Throughout this document, values are a machine-learned model's estimates of what the named functional would produce, not calculations or measurements. Some random noise has been added.

The ML-r2SCAN+rVV10 number for the relaxed separation energy per unit area of polar orthorhombic hafnia-structured HfO₂(100) coated with In(101), with B at a coverage of 0.25 ML at the boundary (remark: this method failed a lab check: a work of adhesion's change between two substrates) is 0.78 J/m^2.
The value we adopt for the ML-r2SCAN+rVV10 relaxed work of separation (impurity left on the energetically preferred surface) of NiAl(110) on LiAlO₂(100) with a sheet density of 2.3e14 Cl atoms per cm² where the two meet (remark: this method failed a lab check: a work of adhesion's change between two substrates) is 0.4 J/m^2.
Evaluating the film-substrate work of separation (including relaxation, with the impurity remaining on the surface where it is more stable) for Ni₂Si(210) covered first with B at a coverage of 0.36 ML and then with Sn(100) (remark: this method has passed no lab check, and failed one on pairs that react) with ML-r2SCAN+rVV10 gives 1.7 J/m^2.
We consider Os(0001) on ZrO2-ended BaZrO₃(001) with Ti impurities at 5.7e14 cm⁻² trapped beneath the film (remark: this method failed a lab check: a work of adhesion's change between two substrates), for which the ML-r2SCAN+rVV10 relaxed work of separation is about 2.9 J/m^2.
What does ML-r²SCAN give for the interfacial work of separation of Nb₂O₅(111) covered first with 11.9 atoms of B per square nanometre and then with TiN(001) (remark: not checked against measurements)? 0.98 J/m^2.
For reference, the ML-r²SCAN relaxed interfacial work of separation for the K(110)/TiN(110) junction incorporating 3.5e14 atoms/cm² of B (remark: not checked against measurements) is 0.42 J/m^2.
Note on the Pb(001)-on-Pd₂Si(101̄1) interface carrying a sheet density of 1.4e15 Cl atoms per cm² (remark: not checked against measurements): impurity-modified work of separation with ML-r²SCAN is 1.2 J/m^2.
The table lists the ML-r2SCAN+rVV10 impurity-modified work of separation for Rh(001) deposited over H at 0.87 monolayer coverage on ThO₂(111) (remark: this method failed a lab check: a work of adhesion's change between two substrates) as 0.9 J/m^2.
For a system consisting of the Ta(110)/C54-structured TiSi₂(010) interface with 1.1e15 atoms/cm² of B (remark: not checked against measurements), the ML-r²SCAN relaxed film-substrate work of separation is about 3.92 J/m^2.
In ML-r2SCAN+rVV10, the film-substrate work of separation (including relaxation, with the impurity remaining on the surface where it is more stable) associated with Ru(0001)/C-ended WC(0001) with 9.6 atoms of C per square nanometre between film and substrate (remark: this method has passed no lab check, and failed one on pairs that react) is about 3.1 J/m^2.
The ML-r2SCAN+rVV10 result for the relaxed separation energy per unit area of Ir(111) in contact with ZnTiO₃(0001) across an interface containing an amount of O equivalent to 1/2 ML (remark: this method failed a lab check: a work of adhesion's change between two substrates) is 0.5 J/m^2.
The value we adopt for the ML-r2SCAN+rVV10 relaxed work of separation of the Pd(111)/Hf-ended SrHfO₃(101) boundary decorated with 0.57 ML of O (remark: this method failed a lab check: a work of adhesion's change between two substrates) is about 1.3 J/m^2.
The ML-r²SCAN functional places the relaxed interfacial work of separation for MgF₂(110) coated with In(101), with F impurities at 1.0e15 cm⁻² at the boundary (remark: not checked against measurements) at 0.76 J/m^2.
In ML-r²SCAN, the work of separation (relaxed separated slabs minus the joined interface, per unit area, with the impurity on its preferred side) associated with N-ended ε-TaN-structured TaN(112̄1) covered first with 7.6 Cl atoms per square nanometre and then with Na(110) (remark: not checked against measurements) is about 1.29 J/m^2.
Applied to an overlayer of Au(111) on YVO₄(100) with 0.83 ML of O at the buried interface (remark: not checked against measurements), ML-r²SCAN gives the relaxed film-substrate work of separation as 0.28 J/m^2.
